| formula | space group | case | functional | remark | result |
|---|---|---|---|---|---|
| Co1 O3 Sc1(02$\bar{2}$1) surface | R3c | from the bulk band edges | ML-HSE06 | - | valence band maximum below the vacuum level 7.2 eV |
| BaSrLaMoS6 | P-1 | - | ML-r2SCAN+U and HSE06 | - | static relative permittivity 22 |
| Cu6 Pt3 Zn2 Zr4 | I4/mcm | - | ML-r2SCAN | - | predicted E$_g$ 0.0 eV |
| Co5 Ni10 Pd2 Ti3 | P1 | - | ML-r2SCAN | - | room-temperature resistivity 24 μΩ·cm |
| NaHF$_2$ (sodium hydrogen fluoride) | Pnnm | (010) facet, from the bulk band edges | ML-HSE06 | - | valence band maximum below the vacuum level 10.2 eV |
| C19 Sc15(111) surface | P4/mnc | - | ML-RPBE | - | RPBE ΔE$_{ads}$(*N) -1.7 eV |
| AlSb/Cd$_{0.3125}$Hg$_{0.6875}$S, (110) orientation, at the in-plane lattice constant of Cd$_{0.25}$Mg$_{0.75}$Se | - | - | ML-HSE06 with spin–orbit coupling | this method failed a lab check | conduction band step from AlSb to Hg$_{0.6875}$Cd$_{0.3125}$S -1.5 eV |
| Ta$_2$AlC contact on AlP (110) | - | - | ML-r2SCAN | - | energy per unit interface area 0.8 J/m2 |
| BN (boron nitride) | P6$_3$mc | point defect O$_\text{N}$ | ML-r2SCAN with HSE06 band edges | further charges may be stable | (0/+1) defect level above the top of the valence band 5.8 eV |
| B8 Cu2 In3 O20 Y1 | Cc | - | ML-r2SCAN and HSE06 | - | static relative permittivity 9 |
| Co1 Nb3 Se8 | Cm | point defect v$_\text{Se}$[0], Se-rich | ML-r2SCAN+rVV10 | - | ΔE$_f$ 1.9 eV |
| Sc6AgDy5 | Cmmm | - | ML-r2SCAN | - | bulk modulus B 50 GPa |
| Au3 Pd5 | Pbam | - | ML-r2SCAN | - | bulk modulus B 172 GPa |
| Ge2 K1 Rb1 Sb2 | P3m1 | - | ML-r2SCAN+rVV10 | - | predicted E$_g$ 0.5 eV |
| FrZrLi·3H$_2$O | P2$_1$/c | point defect v$_\text{Zr}$, defect formation energy minimized over growth conditions | ML-r2SCAN+rVV10 with HSE06 band edges | further charges may be stable | defect formation energy E^f for a mid-gap Fermi level 3.3 eV |
| As3 In1 Pd3(110) surface | Pmn2$_1$ | - | ML-RPBE | - | E$_{ads}$ of CO (RPBE) -0.5 eV |